Properties predicted by machine learning (not calculations):

Ga₂VSc in Cmcm, orthorhombic, Va_{Ga}×, gallium-rich environment | ML-DFT (r2SCAN) | formation enthalpy: 2.3 eV
Ti₇ZrRa₈O₂₄ in I4mm, tetragonal, Va_{O}×, oxygen-rich environment | ML-DFT (r2SCAN) | formation enthalpy: 5.4 eV
SnAg₂GeTe₄ in I-42m, tetragonal, Va_{Ag}×, silver-rich environment | ML-r2SCAN+rVV10 | formation enthalpy: 0.1 eV
NbZr2N3 in Immm, neutral N vacancy, N-rich | ML-DFT (r2SCAN) | formation enthalpy: 2.6 eV
MgTl₂GeSe₄ in C2/c, monoclinic, Va_{Tl}×, thallium-rich environment | ML-r2SCAN+rVV10 | formation enthalpy: 1.5 eV
SnIn₂CdN₄ in I-42m, tetragonal, Va_{N}×, nitrogen-rich environment | ML-DFT (r2SCAN) | formation enthalpy: 0.4 eV
Nb₂LuN₄ in Cmcm, orthorhombic, Va_{N}×, nitrogen-rich environment | ML-DFT (r2SCAN) | formation enthalpy: 2.4 eV
yttrium gallium garnet (Ga₅Y₃O₁₂), Va_{O}×, oxygen-rich environment | ML-DFT (r2SCAN) | formation enthalpy: 5.0 eV
As₂SiO₅ in Fddd, orthorhombic, Va_{Si}×, silicon-rich environment | ML-r2SCAN+U | formation enthalpy: 11.7 eV
C₂H₄Bi₂O₂ in C2/c, monoclinic, Va_{Bi}×, bismuth-rich environment | ML-r2SCAN+rVV10 | formation enthalpy: 1.6 eV
MgAg₂GeO₄ in C2/m, monoclinic, Va_{Ag}×, silver-rich environment | ML-DFT (r2SCAN) | formation enthalpy: 1.1 eV
Rh₂LaGe in Pnma, orthorhombic, Va_{La}×, lanthanum-rich environment | ML-DFT (r2SCAN) | formation enthalpy: 4.1 eV